Calculated results with some random noise added

{"compound": "monoclinic HfO2", "space_group": "P21/c", "system": "In on Hf's site next to Ti on Hf's site", "method": "approximate hybrid DFT (HSE06)", "complex binding energy (In(Hf) (q = 0) + Ti(Hf) (q = 0) -> (In(Hf)-Ti(Hf)) (q = 0), positive = bound) [eV]": -0.09}
{"compound": "3C-SiC", "system": "silicon divacancy (V(Si)–V(Si))", "method": "approximate hybrid DFT (HSE06)", "remark": "v_Si–v_Si(-2) can rearrange into a lower defect; v_Si can rearrange into a lower defect", "complex binding energy (V(Si) (q = -1) + V(Si) (q = -1) -> (V(Si)-V(Si)) (q = -2), positive = bound) [eV]": -1.31}